Output of a DFT surrogate for real and hypothetical materials:

Calculations on Ru3Th2Ac (Pmmn) with ML-r2SCAN yield a predicted energy gap of 0.0 eV.